## AlN(0001)/IrSn interface
ML-r2SCAN results
interface energy: 2.14 J/m²

## Ga2AsP(110)/MgEr interface
ML-r2SCAN results
interface energy: -1.84 J/m²

## GaAs(110)/TiOs interface
ML-r2SCAN results
interface energy: 1.23 J/m²

## VRh3 on BeTe(110)
ML-r2SCAN results
interface energy: 0.80 J/m²

## 6H-SiC(000-1)/PtSn4 interface
ML-r2SCAN results
interface energy: 1.58 J/m²

## V3Si on 4H-SiC(0001)
ML-r2SCAN results
interface energy: 2.05 J/m²

## N-terminated diamond(111)/ScIn3 interface
ML-r2SCAN results
interface energy: 3.83 J/m²

## Eu on c-BN(001)
ML-r2SCAN results
interface energy: 2.28 J/m²

## AlGaAs2(001)/CoSi interface
ML-r2SCAN results
interface energy: 1.90 J/m²

## Cd2SeTe(110)/Nb2Se interface
ML-r2SCAN results
interface energy: 0.34 J/m²

## ZnO(0001)/Zr3Si2 interface
ML-r2SCAN results
interface energy: -3.40 J/m²

## Si(110)/Ca3Au interface
ML-r2SCAN results
interface energy: 0.06 J/m²

## NiAl on InAs(001)
ML-r2SCAN results
interface energy: 1.30 J/m²

## Zn on InGaAs2(001)
ML-r2SCAN results
interface energy: 0.53 J/m²

## CdSe(000-1)/YAs interface
ML-r2SCAN results
interface energy: -0.60 J/m²

## Si(111)/NiAl interface
ML-r2SCAN results
interface energy: 0.78 J/m²